In₀.₄₃₇₅Al₀.₅₆₂₅As₀.₂₅Sb₀.₇₅/Al₀.₇₅In₀.₂₅Sb heterojunction, coherently strained to (001)-oriented GaSb by ML-HSE06+SOC (remark: this method failed a lab check) => conduction band offset (In₀.₂₅Al₀.₇₅Sb relative to In₀.₄₃₇₅Al₀.₅₆₂₅As₀.₂₅Sb₀.₇₅) 0.24 eV
Al0.125Ga0.875As0.5Sb0.5/In0.625Al0.375P on InP(001) by ML-HSE06+SOC (remark: this method failed a lab check) => conduction band offset (In₀.₆₂₅Al₀.₃₇₅P relative to Al₀.₁₂₅Ga₀.₈₇₅As₀.₅Sb₀.₅) 0.20 eV
Ga₀.₃₇₅Al₀.₆₂₅P/Al₀.₄₃₇₅Ga₀.₅₆₂₅As₀.₅P₀.₅ heterojunction, coherently strained to (001)-oriented GaP by ML-HSE06+SOC (remark: this method failed a lab check) => conduction band offset (Al₀.₄₃₇₅Ga₀.₅₆₂₅As₀.₅P₀.₅ relative to Al₀.₆₂₅Ga₀.₃₇₅P) 0.13 eV
GaSb/Cd₀.₅Zn₀.₅Se heterojunction, coherently strained to (001)-oriented Zn₀.₃₇₅Cd₀.₆₂₅Se by ML-HSE06+SOC (remark: this method failed a lab check) => conduction band offset (Zn₀.₅Cd₀.₅Se relative to GaSb) -0.60 eV
Ge/MgSe₀.₀₆₂₅S₀.₉₃₇₅ heterojunction, coherently strained to (110)-oriented Zn₀.₂₅Mg₀.₇₅S by ML-HSE06+SOC (remark: this method failed a lab check) => conduction band offset (MgS₀.₉₃₇₅Se₀.₀₆₂₅ relative to Ge) 0.52 eV
Ga₀.₇₅Al₀.₂₅N/Mg₀.₃₇₅Cd₀.₂₅Zn₀.₃₇₅O heterojunction, coherently strained to (10−10)-oriented In₀.₀₆₂₅Al₀.₉₃₇₅N by ML-HSE06+SOC (remark: this method failed a lab check) => conduction band offset (Mg₀.₃₇₅Cd₀.₂₅Zn₀.₃₇₅O relative to Al₀.₂₅Ga₀.₇₅N) -0.81 eV
In₀.₃₇₅Al₀.₆₂₅As₀.₁₂₅P₀.₈₇₅/Ge₀.₀₉₃₇₅Si₀.₉₀₆₂₅ heterojunction, coherently strained to (001)-oriented Si₀.₂₅Ge₀.₇₅ by ML-HSE06+SOC (remark: this method failed a lab check) => conduction band offset (Si₀.₉₀₆₂₅Ge₀.₀₉₃₇₅ relative to In₀.₃₇₅Al₀.₆₂₅As₀.₁₂₅P₀.₈₇₅) -0.53 eV
GaSb₀.₆₈₇₅As₀.₃₁₂₅/Ga₀.₈₁₂₅Al₀.₁₈₇₅Sb heterojunction, coherently strained to (001)-oriented InAs by ML-HSE06+SOC (remark: this method failed a lab check) => conduction band offset (Al₀.₁₈₇₅Ga₀.₈₁₂₅Sb relative to GaAs₀.₃₁₂₅Sb₀.₆₈₇₅) 0.48 eV
GaAs0.0625Sb0.9375/In0.1875Al0.8125As0.375Sb0.625 on GaSb(110) by ML-HSE06+SOC (remark: this method failed a lab check) => conduction band offset (In₀.₁₈₇₅Al₀.₈₁₂₅As₀.₃₇₅Sb₀.₆₂₅ relative to GaAs₀.₀₆₂₅Sb₀.₉₃₇₅) 0.47 eV
Ga₀.₃₁₂₅Al₀.₆₈₇₅As/AlP heterojunction, coherently strained to (001)-oriented GaAs₀.₁₂₅P₀.₈₇₅ by ML-HSE06+SOC (remark: this method failed a lab check) => conduction band offset (AlP relative to Al₀.₆₈₇₅Ga₀.₃₁₂₅As) -0.31 eV
In0.3125Ga0.6875As0.125Sb0.875/Al0.5625Ga0.4375As0.4375Sb0.5625 on InAs0.8125Sb0.1875(001) by ML-HSE06+SOC (remark: this method failed a lab check) => conduction band offset (Al₀.₅₆₂₅Ga₀.₄₃₇₅As₀.₄₃₇₅Sb₀.₅₆₂₅ relative to In₀.₃₁₂₅Ga₀.₆₈₇₅As₀.₁₂₅Sb₀.₈₇₅) 0.40 eV
MgTe₀.₃₁₂₅Se₀.₆₈₇₅/MgTe₀.₆₂₅S₀.₃₇₅ heterojunction, coherently strained to (110)-oriented ZnTe by ML-HSE06+SOC (remark: this method failed a lab check) => conduction band offset (MgS₀.₃₇₅Te₀.₆₂₅ relative to MgSe₀.₆₈₇₅Te₀.₃₁₂₅) 0.20 eV
GaP₀.₈₇₅As₀.₁₂₅/Ga₀.₄₃₇₅In₀.₅₆₂₅As heterojunction, coherently strained to (001)-oriented AlAs by ML-HSE06+SOC (remark: this method failed a lab check) => conduction band offset (In₀.₅₆₂₅Ga₀.₄₃₇₅As relative to GaAs₀.₁₂₅P₀.₈₇₅) -0.49 eV
Ga₀.₁₂₅Al₀.₈₇₅As/CdTe₀.₃₇₅S₀.₆₂₅ heterojunction, coherently strained to (001)-oriented GaAs by ML-HSE06+SOC (remark: this method failed a lab check) => conduction band offset (CdS₀.₆₂₅Te₀.₃₇₅ relative to Al₀.₈₇₅Ga₀.₁₂₅As) -0.74 eV
GaP₀.₁₂₅As₀.₈₇₅/Al₀.₇₅Ga₀.₂₅As₀.₈₇₅P₀.₁₂₅ heterojunction, coherently strained to (001)-oriented GaAs₀.₉₃₇₅Sb₀.₀₆₂₅ by ML-HSE06+SOC (remark: this method failed a lab check) => conduction band offset (Al₀.₇₅Ga₀.₂₅As₀.₈₇₅P₀.₁₂₅ relative to GaAs₀.₈₇₅P₀.₁₂₅) 0.13 eV
Ga₀.₃₇₅In₀.₆₂₅P/GaSb₀.₅As₀.₅ heterojunction, coherently strained to (110)-oriented GaSb by ML-HSE06+SOC (remark: this method failed a lab check) => conduction band offset (GaAs₀.₅Sb₀.₅ relative to In₀.₆₂₅Ga₀.₃₇₅P) 0.11 eV
Cd₀.₀₆₂₅Zn₀.₉₃₇₅Te/ZnSe₀.₅₆₂₅S₀.₄₃₇₅ heterojunction, coherently strained to (001)-oriented GaSb by ML-HSE06+SOC (remark: this method failed a lab check) => conduction band offset (ZnS₀.₄₃₇₅Se₀.₅₆₂₅ relative to Zn₀.₉₃₇₅Cd₀.₀₆₂₅Te) -0.83 eV
In₀.₄₃₇₅Al₀.₁₂₅Ga₀.₄₃₇₅P/GaAs heterojunction, coherently strained to (001)-oriented GaAs by ML-HSE06+SOC (remark: this method failed a lab check) => conduction band offset (GaAs relative to In₀.₄₃₇₅Al₀.₁₂₅Ga₀.₄₃₇₅P) -0.29 eV
Cd₀.₄₃₇₅Zn₀.₅₆₂₅Se/In₀.₅Al₀.₁₂₅Ga₀.₃₇₅P heterojunction, coherently strained to (001)-oriented GaAs by ML-HSE06+SOC (remark: this method failed a lab check) => conduction band offset (In₀.₅Al₀.₁₂₅Ga₀.₃₇₅P relative to Zn₀.₅₆₂₅Cd₀.₄₃₇₅Se) 0.52 eV
In₀.₁₈₇₅Ga₀.₈₁₂₅As₀.₁₈₇₅Sb₀.₈₁₂₅/AlSb₀.₃₁₂₅As₀.₆₈₇₅ heterojunction, coherently strained to (001)-oriented In₀.₇₅Al₀.₂₅As by ML-HSE06+SOC (remark: this method failed a lab check) => conduction band offset (AlAs₀.₆₈₇₅Sb₀.₃₁₂₅ relative to In₀.₁₈₇₅Ga₀.₈₁₂₅As₀.₁₈₇₅Sb₀.₈₁₂₅) 0.19 eV
CdTe₀.₉₃₇₅Se₀.₀₆₂₅/CdTe heterojunction, coherently strained to (001)-oriented CdTe by ML-HSE06+SOC (remark: this method failed a lab check) => conduction band offset (CdTe relative to CdSe₀.₀₆₂₅Te₀.₉₃₇₅) 0.08 eV
GaP₀.₉₃₇₅As₀.₀₆₂₅/Hg₀.₂₅Zn₀.₇₅S₀.₁₂₅Se₀.₈₇₅ heterojunction, coherently strained to (001)-oriented GaAs by ML-HSE06+SOC (remark: this method failed a lab check) => conduction band offset (Hg₀.₂₅Zn₀.₇₅S₀.₁₂₅Se₀.₈₇₅ relative to GaAs₀.₀₆₂₅P₀.₉₃₇₅) -0.49 eV
GaP0.375Sb0.625/In0.625Ga0.375As on InP(001) by ML-HSE06+SOC (remark: this method failed a lab check) => conduction band offset (In₀.₆₂₅Ga₀.₃₇₅As relative to GaP₀.₃₇₅Sb₀.₆₂₅) -0.77 eV
GaAs/Al0.625Ga0.375As0.6875P0.3125 on In0.625Ga0.375P(001) by ML-HSE06+SOC (remark: this method failed a lab check) => conduction band offset (Al₀.₆₂₅Ga₀.₃₇₅As₀.₆₈₇₅P₀.₃₁₂₅ relative to GaAs) 0.19 eV